Surrogate-model predictions

hexagonal Ho(0001)/TaN(10-10) (P-6m2); ML-predicted r2SCAN+rVV10; W_sep: 3.36 J m⁻²
Fm-3m CaF2(110) on P-3m1 CaI2(0001); ML-predicted r2SCAN+rVV10; W_sep: 0.22 J m⁻²
Pnma Sr2Si(100) on P63mc ZnO(10-10); ML-predicted r2SCAN+rVV10; W_sep: 1.64 J m⁻²
hexagonal Ru(10-10)/cubic RuAl(110); ML-predicted r2SCAN+rVV10; W_sep: 4.84 J m⁻²
tetragonal Mo5Si3(110)/cubic NbC(100); ML-predicted r2SCAN+rVV10; W_sep: 2.75 J m⁻²
monoclinic Ag2SiS3(001)/cubic BaSnO3(100); ML-predicted r2SCAN+rVV10; W_sep: 0.68 J m⁻²
cubic SrHg(110)/orthorhombic YGe3(010); ML-predicted r2SCAN+rVV10; W_sep: 1.69 J m⁻²
orthorhombic NiB(010)/cubic BaS(100); ML-predicted r2SCAN+rVV10 (remark: this method failed a lab check: work of separation); W_sep: 0.71 J m⁻²
Pm-3m Cu3Au(110) on P4/nmm TmOI(001); ML-predicted r2SCAN+rVV10 (remark: this method failed a lab check: work of separation); W_sep: 0.67 J m⁻²
Bi(0001) coating on zinc blende-type BN(110); ML-predicted r2SCAN+rVV10 (remark: this method failed its lab check); W_sep: 0.45 J m⁻²
hexagonal Zr(0001)/GaSe(0001) (P-6m2); ML-predicted r2SCAN+rVV10 (remark: this method failed a lab check: work of separation); W_sep: 1.35 J m⁻²
rhombohedral NaLuS2(10-14)/orthorhombic Sb2Se3(100); ML-predicted r2SCAN+rVV10; W_sep: 0.34 J m⁻²